Machine-learned estimates follow: all values approximate what the named method would give, and none is a calculation or measurement. Some random noise has been added.

Here the defect-pair binding energy for a complex of interstitial Ag and one Hf atom in place of a host Si atom at nearest-neighbour separation in Si (remark: all defects neutral) is given by ML-HSE06 as 2.2 eV.
Next is the dopant-decorated vacancy B3AlV in Si (Fd-3m) (remark: all defects neutral), where ML-HSE06 puts the overall binding energy at 2.8 eV.
In the case of a cluster of three Zn and one B substituted next to a vacancy in germanium, the total binding energy (neutral cluster relative to all its separate neutral parts, positive if bound) from ML-HSE06 is 2.56 eV.
Note on the Bi_Si substitutional defect paired with an interstitial Co atom at nearest-neighbour distance in SiGe: defect-pair binding energy (all species neutral, positive for attraction) with ML-HSE06 is 0.4 eV.
The short answer is that the ML-HSE06 pair binding energy for a defect pair in SiGe with one Au atom in place of a host Ge atom next to one Se atom in place of a host Ge atom (remark: all defects neutral) is 1.06 eV.
